Values estimated by a neural network.

[ML-r2SCAN] a-SiO2/(Nb,Y)Ox/a-HfO2 (Nb:Y = 75:25 in the interlayer) (remark: a learned potential made the glass; this method failed a lab check; the HfO2 is largely crystalline): threshold voltage shift = -0.183 V
[ML-r2SCAN] a-SiO2/(Gd,Th)Ox/a-HfO2 (Gd:Th = 50:50 in the interlayer) (remark: a learned potential made the glass; this method failed a lab check; the HfO2 is largely crystalline): threshold voltage shift = -0.404 V
[ML-r2SCAN] a-SiO2/(V,Nd)Ox/a-HfO2 (V:Nd = 75:25 in the interlayer) (remark: a learned potential made the glass; this method failed a lab check; the HfO2 is largely crystalline): threshold voltage shift = -0.287 V
[ML-r2SCAN] amorphous SiO2/HfO2 with an oxide layer of 75% Cs and 25% Sm (remark: a learned potential made the glass; this method failed a lab check; the HfO2 is largely crystalline): threshold voltage shift = -1.802 V
[ML-r2SCAN] amorphous SiO2/HfO2 with an oxide layer of 50% Eu and 50% Sc (remark: a learned potential made the glass; this method failed a lab check; the HfO2 is largely crystalline): threshold voltage shift = -0.275 V
[ML-r2SCAN] a-SiO2/(Ge,V)Ox/a-HfO2 (Ge:V = 75:25 in the interlayer) (remark: a learned potential made the glass; this method failed a lab check; the HfO2 is largely crystalline): threshold voltage shift = -0.131 V
[ML-r2SCAN] amorphous SiO2/HfO2 with an oxide layer of 75% P and 25% Ta (remark: a learned potential made the glass; this method failed a lab check; the HfO2 is largely crystalline): threshold voltage shift = -0.524 V
[ML-r2SCAN] a-SiO2/(Nb,In)Ox/a-HfO2 (Nb:In = 75:25 in the interlayer) (remark: a learned potential made the glass; this method failed a lab check; the HfO2 is largely crystalline): threshold voltage shift = -0.177 V
[ML-r2SCAN] amorphous SiO2/HfO2 with an oxide layer of S (remark: a learned potential made the glass; this method failed a lab check; the HfO2 is largely crystalline): threshold voltage shift = -0.776 V
[ML-r2SCAN] amorphous SiO2/HfO2 with an oxide layer of 50% Ba and 50% Li (remark: a learned potential made the glass; this method failed a lab check; the HfO2 is largely crystalline): threshold voltage shift = -1.199 V
[ML-r2SCAN] a-SiO2/(Sr,Tm)Ox/a-HfO2 (Sr:Tm = 50:50 in the interlayer) (remark: a learned potential made the glass; this method failed a lab check; the HfO2 is largely crystalline): threshold voltage shift = -0.756 V
[ML-r2SCAN] amorphous SiO2/HfO2 with an oxide layer of 75% Dy and 25% Gd (remark: a learned potential made the glass; this method failed a lab check; the HfO2 is largely crystalline): threshold voltage shift = -0.401 V
[ML-r2SCAN] a-SiO2/(Tb,Zr)Ox/a-HfO2 (Tb:Zr = 50:50 in the interlayer) (remark: a learned potential made the glass; this method failed a lab check; the HfO2 is largely crystalline): threshold voltage shift = -0.247 V
[ML-r2SCAN] amorphous SiO2/HfO2 with an oxide layer of 50% C and 50% Gd (remark: a learned potential made the glass; this method failed a lab check; the HfO2 is largely crystalline): threshold voltage shift = -0.480 V
[ML-r2SCAN] a-SiO2/(Ge,Yb)Ox/a-HfO2 (Ge:Yb = 50:50 in the interlayer) (remark: a learned potential made the glass; this method failed a lab check; the HfO2 is largely crystalline): threshold voltage shift = -0.124 V
[ML-r2SCAN] a-SiO2/(Ge,Tb)Ox/a-HfO2 (Ge:Tb = 50:50 in the interlayer) (remark: a learned potential made the glass; this method failed a lab check; the HfO2 is largely crystalline): threshold voltage shift = -0.209 V
[ML-r2SCAN] a-SiO2/(Ba,Bi)Ox/a-HfO2 (Ba:Bi = 75:25 in the interlayer) (remark: a learned potential made the glass; this method failed a lab check; the HfO2 is largely crystalline): threshold voltage shift = -1.297 V
[ML-r2SCAN] amorphous SiO2/HfO2 with an oxide layer of 75% Mg and 25% Al (remark: a learned potential made the glass; this method failed a lab check; the HfO2 is largely crystalline): threshold voltage shift = -0.254 V
[ML-r2SCAN] a-SiO2/(Ge,Nb)Ox/a-HfO2 (Ge:Nb = 50:50 in the interlayer) (remark: a learned potential made the glass; this method failed a lab check; the HfO2 is largely crystalline): threshold voltage shift = -0.155 V
[ML-r2SCAN] amorphous SiO2/HfO2 with an oxide layer of Th (remark: a learned potential made the glass; this method failed a lab check; the HfO2 is largely crystalline): threshold voltage shift = -0.413 V
[ML-r2SCAN] a-SiO2/(Ce,Nd)Ox/a-HfO2 (Ce:Nd = 50:50 in the interlayer) (remark: a learned potential made the glass; this method failed a lab check; the HfO2 is largely crystalline): threshold voltage shift = -0.512 V
[ML-r2SCAN] amorphous SiO2/HfO2 with an oxide layer of 50% B and 50% Sc, at 10.9×10¹⁴ cations/cm² (remark: a learned potential made the glass; this method failed a lab check; the HfO2 is largely crystalline): threshold voltage shift = -0.173 V
[ML-r2SCAN] a-SiO2/(La,U)Ox/a-HfO2 (La:U = 50:50 in the interlayer) (remark: a learned potential made the glass; this method failed a lab check; the HfO2 is largely crystalline): threshold voltage shift = -0.327 V
[ML-r2SCAN] a-SiO2/(Ho,Sc)Ox/a-HfO2 (Ho:Sc = 50:50 in the interlayer) (remark: a learned potential made the glass; this method failed a lab check; the HfO2 is largely crystalline): threshold voltage shift = -0.247 V